Estimates for ideal, clean interfaces

According to ML-predicted r2SCAN+rVV10, MnS(100) on a ZnSiN2(010) substrate has a work of separation of 1.85 J/m².

According to ML-predicted r2SCAN+rVV10, I4/mcm W2B(001) on Fm-3m Rh(100) has a work of separation of 6.86 J/m².

At the ML-predicted r2SCAN+rVV10 level, P6/mmm AlB2(10-12) on F-43m NiMnSb(111) shows a work of separation of 3.08 J/m².

At the ML-predicted r2SCAN+rVV10 level, P43212 Cu2S(101) on Pm-3m ScF3(110) shows a work of separation of 0.39 J/m².

At the ML-predicted r2SCAN+rVV10 level, P42/mnm Bi2MgO6(100) on P63/mmc BaNiO3(11-20) shows a work of separation of 1.38 J/m².

At the ML-predicted r2SCAN+rVV10 level, Fd-3m LaRh2(100) on Fm-3m LaBi(100) shows a work of separation of 1.79 J/m².

According to ML-predicted r2SCAN+rVV10, Cmcm Hf3AlN(021) on Fm-3m Ac(110) has a work of separation of 2.06 J/m².

At the ML-predicted r2SCAN+rVV10 level, Fd-3m Bi2Sn2O7(110) on R3m GeTe(11-20) shows a work of separation of 0.51 J/m².

According to ML-predicted r2SCAN+rVV10, Sc(0001) on Pt-ended PtCoO2(0001) (delafossite structure) (remark: this method has passed no lab check, and failed one on pairs that react) has a work of separation of 7.01 J/m².

At the ML-predicted r2SCAN+rVV10 level, Li(110) on top of N-terminated TaN(10−12) (tungsten carbide type) (remark: this method has passed no lab check, and failed one on pairs that react) shows a work of separation of 2.47 J/m².

At the ML-predicted r2SCAN+rVV10 level, Hf3Te2(001) on a BaMoO3(100) substrate shows a work of separation of 0.75 J/m².

According to ML-predicted r2SCAN+rVV10, Mo(111) on an InVO4(010) substrate (remark: this method failed a lab check: work of separation) has a work of separation of 2.07 J/m².

At the ML-predicted r2SCAN+rVV10 level, NbB2(10-11) on a KH(100) substrate (remark: this method failed a lab check: work of separation) shows a work of separation of 0.8 J/m².

At the ML-predicted r2SCAN+rVV10 level, hexagonal Co(10-11) on a Ti2O3(0001) substrate shows a work of separation of 2.58 J/m².

According to ML-predicted r2SCAN+rVV10, ZrC(100) on a SiC2N4(100) substrate (remark: this method failed a lab check: work of separation) has a work of separation of 1.15 J/m².

At the ML-predicted r2SCAN+rVV10 level, P-3m1 Ag2F(01-11) on Pm-3m ZrIr3(100) shows a work of separation of 3.06 J/m².

At the ML-predicted r2SCAN+rVV10 level, I4/mmm HfH2(101) on Fd-3m YNi2(110) shows a work of separation of 3.04 J/m².

At the ML-predicted r2SCAN+rVV10 level, Cd(0001) on top of rock salt-type NbN(001) (remark: this method has passed no lab check, and failed one on pairs that react) shows a work of separation of 1.11 J/m².

At the ML-predicted r2SCAN+rVV10 level, Os(0001) on a Ru(10-11) substrate shows a work of separation of 6.44 J/m².

At the ML-predicted r2SCAN+rVV10 level, P63/mmc Ti(0001) on R-3m Sb2Te3(0001) (remark: this method failed a lab check: work of separation) shows a work of separation of 2.21 J/m².

According to ML-predicted r2SCAN+rVV10, P63/mmc Mg(10-11) on I41/amd Sn(110) has a work of separation of 1.43 J/m².

At the ML-predicted r2SCAN+rVV10 level, Pm-3m BaNbO3(110) on C2/m TaAs2(20-1) shows a work of separation of 1.2 J/m².

According to ML-predicted r2SCAN+rVV10, Fm-3m NiSi2(111) on Cmc21 MoP2(111) has a work of separation of 1.95 J/m².

According to ML-predicted r2SCAN+rVV10, ThIr5(10-10) on a NiGe(101) substrate has a work of separation of 3.59 J/m².